Rough figures, taken from calculations and perturbed at random

crystal	symmetry	system	functional	remark	result
GaP	F-43m	Sc migration by the vacancy mechanism, zinc-blende, on Ga's site, paired with a vacancy of Ga, charge -3	approximate r2SCAN	-	migration barrier (in all three dimensions) 2.23 eV
bulk hexagonal BN	-	Be_B substitutional defect directly beside Be at a site normally held by B	approximate HSE06	-	charge-neutral pair binding energy 1.09 eV
InGaZnO4	P2/m	O vacancy paired with interstitial H, an ordered alloy	approximate HSE06	-	energy gain upon v_O(0) + H_i(+1) → v_O–H_i(+1) 1.21 eV
Ga2O3	-	diffusing Sn interstitials with charge +4, β-phase	approximate r2SCAN	r2SCAN's barrier changed by +0.36 eV from the smaller supercell to the larger, so it may not be converged in the cell's size; In r2SCAN a form with the displaced host atom further from the guest, or the host further rearranged, lies up to 0.5 eV below the lowest compact form	hopping barrier for long-range diffusion (along [0 0 1]) 1.27 eV
4H-SiC	-	complex of B at a C site and a P_Si substitution	approximate HSE06	-	neutral complex dissociation energy 3.9 eV
hexagonal La2O3	P-3m1	vacancy left by a missing O atom and a single O vacancy side by side	approximate HSE06	v_O–v_O(+4) may not be converged	Fermi-level-dependent binding energy at the host's own trapped hole's level -0.51 eV
alpha-GaN	-	first-neighbour pair formed by Sc at a site normally held by Ga and substitutional F on the N site	approximate HSE06	-	+2/0 thermodynamic level below the CBM 0.52 eV
zinc-blende ZnS	-	substitutional O on the S sublattice diffusing with a S vacancy, q = +2	approximate HSE06	-	diffusion barrier (in all three dimensions) 1.93 eV